Estimates, from a fitted model

For each compound: ML-estimated total thermal conductivity [W/(m K)]; ML-estimated Debye temperature [kelvin]; ML-estimated Young's modulus E [GPa]; ML-estimated enthalpy of formation from the elements [eV/at.]
TbGaN$_{2}$ = 7.3 420 177 -1.21
LaHo$_{3}$EuBi$_{2}$S$_{10}$ = 0.75 250 82 -1.79
Mn$_{11}$H$_{2}$CBr$_{11}$ = 1.0 190 34.4 -0.76
MnAsS$_{3}$ = 2.8 250 47.8 -0.53
SmRuO = 8 310 164 -1.97
GaN0.9In0.1 = 21 560 247 -0.59
CsY$_{0.7}$Sc$_{0.3}$F$_{4}$ = 1.4 260 50.1 -3.95
La$_{3}$Ge$_{2}$I$_{4}$ = 2.4 150 30.7 -1.42
SrLi$_{3}$Co$_{2}$As$_{3}$ = 4.1 300 89 -0.67
PrAsS$_{4}$ = 1.5 260 47.6 -1.06
Sc$_{0.24}$Yb$_{1.76}$Si$_{2}$O$_{7}$ = 4.1 500 190 -3.49
LiSbK$_{2}$O$_{4}$ = 1.8 340 64 -1.95
RbNb$_{3}$O$_{8}$ = 1.9 370 115 -2.81
InHf$_{4}$Se$_{8}$ = 1.1 190 62 -1.36
Cd$_{0.38}$Zn$_{0.62}$Te = 2.5 190 51 -0.55
TlHgS2 = 0.70 130 31.9 -0.26
HSm(WO4)2 = 2.3 330 104 -2.51
Ag₃RuF₇ = 0.8 200 34.2 -1.53
Sc0.47Yb1.53Si2O7 = 3.9 520 194 -3.50
CrAsSe3 = 2.0 230 54 -0.43
Rb$_{0.96}$Cs$_{0.04}$F = 1.6 220 33.3 -2.88
MoRhF$_{7}$ = 2.3 270 40.2 -2.16
NaTl$_{2}$I$_{3}$ = 0.28 110 18.7 -0.87
BaZrAl$_{2}$Se$_{6}$ (R3, no. 146) = 0.68 210 46.1 -1.50